Surrogate-model predictions

When Re substituting for Hf beside substitutional In on the Hf sublattice in HfZrO4 in Pc (an ordered alloy) is calculated with ML-predicted HSE06, the binding energy with the Fermi level at the host's own trapped hole's level is 0.15 eV.
When Te on the O site beside In substituting for Hf in monoclinic HfO2 is calculated with ML-HSE06, the charge-conserving binding energy for In_Hf(+1) + Te_O(+6) → In_Hf–Te_O(+7) is 2.04 eV.
We ran estimated HSE06 on Si on Al's site next to Zn on Al's site in zinc-blende AlAs and found that its binding energy (positive if they attract) (between neutral defects) is 2.47 eV.
When one Re atom in place of a host Ga atom paired with Zn at a site normally held by Ga at nearest-neighbour distance in wurtzite GaN is calculated with estimated HSE06, the binding energy (positive if they attract) (Re_Ga(+1) + Zn_Ga(-1) → Re_Ga–Zn_Ga(0)) is 0.65 eV.
When the nearest-neighbour pair of the As_Si substitutional defect and Hf occupying one C site in 4H-SiC is calculated with ML-predicted HSE06, the binding energy (attraction positive) for As_Si(+1) + Hf_C(+2) → As_Si–Hf_C(+3) is -0.25 eV.
When Si in place of one Al atom paired with substitutional Sn on the Al sublattice in wurtzite AlN is calculated with surrogate HSE06, the binding energy for Si_Al(+1) + Sn_Al(+1) → Si_Al–Sn_Al(+2) is -0.5 eV.
When Ge on In's site next to Ge on In's site in bixbyite In2O3 is calculated with estimated HSE06, the E_B (neutral) is -0.3 eV.
We ran ML-estimated HSE06 on substitutional Nb on the Mo site immediately neighbouring Cu occupying one Mo site in bulk 2H-MoS2 and found that its neutral complex dissociation energy is 0.28 eV.
When a Be dopant on a Sr site adjacent to interstitial vanadium in tetragonal strontium titanium trioxide in I4/mcm is calculated with ML-HSE06 hybrid DFT, the complex binding energy ((Be(Sr)–vanadium(i)) (q = +3) formed from Be(Sr) (q = 0) + vanadium(i) (q = +3), energy cost of separating the pair) is 1.17 eV.
We ran surrogate HSE06 on a complex of Mo on the Zn site and an extra, interstitial F atom in zinc-blende ZnS in F-43m and found that its binding energy for Mo_Zn(+1) + F_i(-1) → Mo_Zn–F_i(0) is 0.76 eV.
We ran ML-estimated HSE06 on substitutional aluminum on the germanium sublattice next to a calcium atom occupying a germanium site in alpha-quartz GeO2 in P3121 and found that its energy gain upon Al_Ge(0) + Ca_Ge(+1) → Al_Ge–Ca_Ge(+1) is 1.76 eV.
When the nearest-neighbour configuration of substitutional Zn on the Ga site and an interstitial Cl atom in β-Ga2O3 in C2/m is calculated with ML-predicted HSE06, the stabilization energy of the pair in Zn_Ga(0) + Cl_i(+1) → Zn_Ga–Cl_i(+1) is 0.62 eV.